Estimated by a model fitted to DFT

surrogate r2SCAN+rVV10 predicts that the Ti₃InN(100)/Ta₂C(101̄0) interface has an ideal work of separation (W_sep) of 5.04 J m⁻². surrogate r2SCAN+rVV10 predicts that P63/mmc Lu(0001) on P-3m1 BaMg2Sb2(0001) (remark: this method failed a lab check: work of separation) has an ideal work of separation (W_sep) of 1.56 J m⁻². surrogate r2SCAN+rVV10 gives the NdTe(100)/ScGe(111) interface an ideal work of separation (W_sep) of 1.12 J m⁻². surrogate r2SCAN+rVV10 predicts that I4/mmm Ba2ZnN2(001) on R-3m LaCuO2(01-12) has an ideal work of separation (W_sep) of 0.73 J m⁻². surrogate r2SCAN+rVV10 predicts that the Sr₃As₄(110)/LaCuO₂(011̄2) interface has an ideal work of separation (W_sep) of 0.85 J m⁻². surrogate r2SCAN+rVV10 predicts that the Ti₈C₅(0001)/Ta₃AlC₂(0001) interface has an ideal work of separation (W_sep) of 6.08 J m⁻². surrogate r2SCAN+rVV10 predicts that Pm-3n W(110) on Pnma Ca2GeO4(100) (remark: this method failed a lab check: work of separation) has an ideal work of separation (W_sep) of 1.73 J m⁻². surrogate r2SCAN+rVV10 gives the Zr(0001)/ZrSi₂(010) interface an ideal work of separation (W_sep) of 4.51 J m⁻². surrogate r2SCAN+rVV10 gives Fm-3m Ag(110) on Pm-3m Sr3BiN(110) (remark: this method failed a lab check: work of separation) an ideal work of separation (W_sep) of 1.29 J m⁻². surrogate r2SCAN+rVV10 predicts that the TiRu(100)/NaMgF₃(001) interface (remark: this method failed a lab check: work of separation) has an ideal work of separation (W_sep) of 1.2 J m⁻². surrogate r2SCAN+rVV10 gives Pbcn V2C(110) on Pnma Co2Si(001) an ideal work of separation (W_sep) of 5.58 J m⁻². surrogate r2SCAN+rVV10 predicts that the Ti₂O(101̄0)/V₆Si₅(110) interface has an ideal work of separation (W_sep) of 4.72 J m⁻². surrogate r2SCAN+rVV10 gives the ZrMo₂(111)/K₂Se(111) interface (remark: this method failed a lab check: work of separation) an ideal work of separation (W_sep) of 1.33 J m⁻². surrogate r2SCAN+rVV10 gives P63/mmc Ta2GaC(0001) on Pm-3m TbHg(100) an ideal work of separation (W_sep) of 3.46 J m⁻². surrogate r2SCAN+rVV10 gives the PtAs₂(110)/Li₂Se(110) interface an ideal work of separation (W_sep) of 0.98 J m⁻². surrogate r2SCAN+rVV10 gives the interface between Os(0001) and MgO(001) (remark: this method failed a lab check: a work of adhesion's change between two substrates) a separation work of 0.99 J m⁻². surrogate r2SCAN+rVV10 predicts that the TiTe₂(0001)/RbTmS₂(101̄4) interface (remark: this method failed a lab check: work of separation) has an ideal work of separation (W_sep) of 0.31 J m⁻². surrogate r2SCAN+rVV10 gives P-3m1 HfTe2(0001) on Pm-3m YPt3(111) an ideal work of separation (W_sep) of 1.18 J m⁻². surrogate r2SCAN+rVV10 gives P-421c Pd4S(001) on Fm-3m Th(100) an ideal work of separation (W_sep) of 4.65 J m⁻². surrogate r2SCAN+rVV10 gives the Ti₆Ge₅(010)/Na(100) interface an ideal work of separation (W_sep) of 1.11 J m⁻². surrogate r2SCAN+rVV10 gives the AuSn₄(010)/TiB(001) interface an ideal work of separation (W_sep) of 2.81 J m⁻². surrogate r2SCAN+rVV10 predicts that the PdCoO₂(011̄5)/SnNb₂O₆(100) interface (remark: this method failed a lab check: work of separation) has an ideal work of separation (W_sep) of 1.02 J m⁻². surrogate r2SCAN+rVV10 predicts that the body-centered cubic W(100)/Bi₂Te₃(0001) interface (remark: this method failed a lab check: work of separation) has an ideal work of separation (W_sep) of 2.16 J m⁻². surrogate r2SCAN+rVV10 gives the Mo₂B(211)/Pb(100) interface an ideal work of separation (W_sep) of 2.03 J m⁻².